# Output of a DFT surrogate

Within ML-r²SCAN+rVV10 with HSE06 band edges, PrCd(110) on top of CaGa2As2(10-14) (remark: this method failed a lab check; 4f levels left out) is found to have a Schottky barrier Φn of 0.7 eV.